CrMnCeKBr3F6 in P-31c, No. 163 by ML-HSE06 → predicted band gap 3.51 eV
Mg7Ti8CuF48 in I4/mmm, No. 139 by ML-PBE0 → predicted band gap 5.21 eV
PtPd2Cu3S6 in Pmna, No. 53 by ML-HSE06 → predicted band gap 0.00 eV
Hf3Ba4S10 in I4/mmm, No. 139 by ML-G0W0 with spin-orbit coupling → predicted band gap 1.72 eV
NaSr5GeSe5 in P2 by ML-HSE06 → predicted band gap 1.61 eV
AgInSnS4 in P4122 by ML-HSE06 → predicted band gap 1.57 eV
LaK2Cl5 in Pnma, No. 62 by ML-HSE06 → predicted band gap 6.14 eV
MnCeNa2Se4 in P2/m, No. 10 by ML-G0W0 with spin-orbit coupling → predicted band gap 1.34 eV
Sr5In5BiTe4S10 in Imm2 by ML-HSE06 → predicted band gap 2.15 eV
Bi4O4TeCl2 in P-1, No. 2 by ML-HSE06 → predicted band gap 1.95 eV
MgAs4S in P-3, No. 147 by ML-HSE06 with spin-orbit coupling → predicted band gap 1.15 eV
NbAgS2 in P63mc, No. 186 by ML-HSE06 → predicted band gap 0.17 eV
V2ZnTe4 in Fd-3m, No. 227 by ML-HSE06 → predicted band gap 0.05 eV
Zn4TeSe3 in Pmm2 by ML-DD-RSH-CAM with spin-orbit coupling → predicted band gap 2.26 eV
Y4SbTe2S in P2/m, No. 10 by ML-HSE06 → predicted band gap 0.00 eV
CuKBr3 in I4/mmm, No. 139 by ML-HSE06 → predicted band gap 0.40 eV